Estimated by a model fitted to DFT

According to ML-predicted r2SCAN+rVV10, SrNb4O6(001) deposited on PtSn(10-10) has a work of separation (WoS) of 1.39 J/m^2.
According to ML-predicted r2SCAN+rVV10, Fm-3m Fe3Si(100) on Fm-3m AgCl(100) (remark: this method failed a lab check: work of separation) has a work of separation (WoS) of 1.51 J/m^2.
At the ML-predicted r2SCAN+rVV10 level, P63/mmc Pt2B(0001) on F-43m BN(110) (remark: this method failed a lab check: work of separation) shows a work of separation (WoS) of 1.37 J/m^2.
According to ML-predicted r2SCAN+rVV10, Ni(100) deposited on YPd3(111) has a work of separation (WoS) of 3.44 J/m^2.
According to ML-predicted r2SCAN+rVV10, LaGa2(10-12) deposited on NiSb(10-11) has a work of separation (WoS) of 2.34 J/m^2.
At the ML-predicted r2SCAN+rVV10 level, TbMg(111) deposited on SnTe(100) (remark: this method failed a lab check: work of separation) shows a work of separation (WoS) of 2.24 J/m^2.
According to ML-predicted r2SCAN+rVV10, LaRhO3(001) deposited on BaSrTi2O6(100) [perovskite (110)] has a work of separation (WoS) of 2.83 J/m^2.
According to ML-predicted r2SCAN+rVV10, Pm-3n Nb3Au(110) on R-3m Sr3P2O8(01-12) (remark: this method failed a lab check: work of separation) has a work of separation (WoS) of 1.76 J/m^2.
At the ML-predicted r2SCAN+rVV10 level, ScPt(110) deposited on TiIr3(110) shows a work of separation (WoS) of 4.34 J/m^2.
At the ML-predicted r2SCAN+rVV10 level, CsF(100) deposited on Ba3P4(100) shows a work of separation (WoS) of 0.43 J/m^2.
At the ML-predicted r2SCAN+rVV10 level, orthorhombic CaSnO3(010) deposited on LaCuOS(001) shows a work of separation (WoS) of 1.75 J/m^2.
According to ML-predicted r2SCAN+rVV10, I4/mcm CuAl2(110) on P-3m1 ZrS2(0001) (remark: this method failed a lab check: work of separation) has a work of separation (WoS) of 0.65 J/m^2.